Rough figures, taken from calculations and perturbed at random

monoclinic hafnia, indium–copper complex (In_Hf–Cu_i) by approximate HSE06 (remark: the host may rearrange around In_Hf–Cu_i(-2); the host may rearrange around In_Hf–Cu_i(-3); some electrons of In_Hf–Cu_i(-3) may be the host's own; a lower state of In_Hf–Cu_i(-3) may be missing) → transition level ε(2-/3-) measured from the VBM 5.56 eV
beta-gallium(III) oxide in C2/m, #12, aluminum–lithium complex (AlGa–LiGa) by approximate HSE06 → transition level ε(-/2-) measured from the VBM 1.69 eV
c-indium(III) oxide, fluorine–nitrogen complex (FO–NO) by approximate HSE06 → transition level ε(3+/2+) measured from the VBM 1.07 eV
HfZrO4 in Pc, N on O's site next to W on Hf's site, an ordered alloy by approximate HSE06 (remark: the host may rearrange around N_O–W_Hf(+7); N_O–W_Hf(+7) may not be converged; N_O–W_Hf(+5) may not be converged; a level of N_O–W_Hf may be missing) → transition level ε(7+/5+) measured from the VBM 0.77 eV
molybdenite (molybdenum disulphide) in P6_3/mmc, #194, tungsten–vacancy complex (WMo–VMo) by approximate HSE06 → transition level ε(-/2-) measured from the VBM 0.28 eV
wurtzite GaN in P63mc, Mn on Ga's site next to Zn on Ga's site by approximate HSE06 → acceptor ionization energy (0/-) 1.6 eV